PbTiO3/AgTa0.25Nb0.75O3 interface on KNbO3(001); an ML model of a dielectric-dependent hybrid + spin-orbit coupling (remark: this method failed a lab check); conduction band offset of AgTa0.25Nb0.75O3 with respect to PbTiO3: -0.35 eV
amorphous 43.9Al2O3·43La2O3·13.1SiO2; ML-r2SCAN meta-GGA (remark: a learned potential made the glass); formation energy E_f: -3.40 eV atom⁻¹
film of crystalline Hf3W on a-ZrO2, with 2 interfacial O atoms per nm²; ML-r2SCAN meta-GGA (remark: a learned potential made the glass); ideal work of separation with unrelaxed surfaces: 4.28 J m-2
film of crystalline IrMo on a-HfO2, with 2 interfacial O atoms per nm²; ML-r2SCAN meta-GGA (remark: a learned potential made the glass); ideal work of separation with unrelaxed surfaces: 2.91 J m-2